ML estimates (not first-principles results):

1. Ta2ScGe6 in Fmmm: ML-r²SCAN plasma frequency 4.24 eV
2. monoclinic AgGa₇Gd₈O₂₄ in P2₁/m, no. 11: ML-HSE06 (remark: without LO-TO splitting) top optical phonon 704 cm-1
3. orthorhombic Au₅Ca₃Sr₃Zn in F222, no. 22, (010) surface plane: ML-PBEsol work function 2.85 eV
4. tetragonal P₂Te₃Y₅Zn₅ in P4/nmm, no. 129: ML-optB86b-vdW estimated band gap 0.00 eV
5. amorphous Sb43S57: an ML model of a learned potential density 4.10 g/cm³
6. monoclinic Al₂F₂SSe in C2/c, no. 15: ML-r2SCAN+rVV10 hole mass 0.90 m_e
7. InSe(0001) [P6₃/mmc] grown on BaCu₂O₂(100): ML-r2SCAN+rVV10 with HSE06 band edges valence offset (film less substrate) -0.57 eV
8. rhombohedral Cl₇F₂Ga₄La₇O₁₂ in R3, no. 146: ML-r²SCAN (remark: without LO-TO splitting) top optical phonon 671 cm-1